{"formula": "potassium bromide (110)/CuPd(110) interface", "xc": "ML-r²SCAN+rVV10 with HSE06 band edges", "electron barrier [eV]": 2.36}
{"formula": "magnesium oxide (110)/copper(111) interface", "xc": "ML-r²SCAN+rVV10 with HSE06 band edges", "electron barrier [eV]": 3.15}
{"formula": "trigonal RbHg2AlTe4", "sg": "P3_121", "case": "temperature: 300", "xc": "ML-DFT-r2SCAN", "mean lattice thermal conductivity with one isotope of each element at 300 K by the Boltzmann equation in r2SCAN [W/(m K)]": 0.322}
{"formula": "orthorhombic KTaS3", "sg": "Pnma", "case": "(001) facet", "xc": "ML-r²SCAN+rVV10", "surface energy [J/m2]": 0.28}
{"formula": "sperrylite (platinum diarsenide)", "case": "point defect O_As", "xc": "ML-r²SCAN with HSE06 band edges", "remark": "further charges may be stable", "transition level above valence band (+1/0) [eV]": 0.47}
{"formula": "Ba6Bi2NS", "sg": "P4mm", "xc": "ML-r²SCAN+rVV10", "energy of formation [eV/atom]": -1.29}
{"formula": "RbNa2PuBr6", "sg": "R3", "xc": "ML-r²SCAN and r²SCAN+rVV10", "static permittivity": 6.40}
{"formula": "K3Ta(O2)4", "sg": "I-42m", "xc": "ML-DFT-r2SCAN", "static permittivity": 9.1}